A fitted model's guesses for real and hypothetical materials.

Ba4GeSe2S3 (space group I4) by ML-r2SCAN meta-GGA (remark: without LO-TO splitting) => highest phonon wavenumber at q = 0 (without LO–TO splitting) 248 cm-1
MoO3 (space group Pmc2_1) by ML-r2SCAN meta-GGA (remark: without LO-TO splitting) => highest phonon wavenumber at q = 0 (without LO–TO splitting) 1030 cm-1
Zr2Zn (space group I4/mmm) by ML-r2SCAN meta-GGA (remark: without LO-TO splitting) => highest phonon wavenumber at q = 0 (without LO–TO splitting) 191 cm-1
SrGe2O5 (space group Cmce) by ML-r²SCANh (remark: without LO-TO splitting) => highest phonon wavenumber at q = 0 (without LO–TO splitting) 917 cm-1
ScPSe4 (space group P-1) by ML-r²SCAN+rVV10 (remark: without LO-TO splitting) => highest phonon wavenumber at q = 0 (without LO–TO splitting) 481 cm-1
NaMg2AlTe4 (space group I-42m) by ML-r²SCAN+rVV10 (remark: without LO-TO splitting) => highest phonon wavenumber at q = 0 (without LO–TO splitting) 317 cm-1
Ca2AcAg2Se2O12 (space group P21/c) by ML-r2SCAN meta-GGA (remark: without LO-TO splitting) => highest phonon wavenumber at q = 0 (without LO–TO splitting) 818 cm-1
TiNbSiO6 (space group P4_2nm) by ML-r²SCAN+U (remark: without LO-TO splitting) => highest phonon wavenumber at q = 0 (without LO–TO splitting) 859 cm-1
Sr3Se2O (space group I4/mmm) by ML-r²SCAN+rVV10 (remark: without LO-TO splitting) => highest phonon wavenumber at q = 0 (without LO–TO splitting) 365 cm-1
PuNBr (space group P4/nmm) by ML-r²SCAN+rVV10 (remark: without LO-TO splitting) => highest phonon wavenumber at q = 0 (without LO–TO splitting) 596 cm-1
Gd2V2O2Se3 (space group P6_3/mmc) by ML-r²SCANh (remark: without LO-TO splitting) => highest phonon wavenumber at q = 0 (without LO–TO splitting) 563 cm-1
Mg6Sn2Si (space group Immm) by ML-r2SCAN meta-GGA (remark: without LO-TO splitting) => highest phonon wavenumber at q = 0 (without LO–TO splitting) 291 cm-1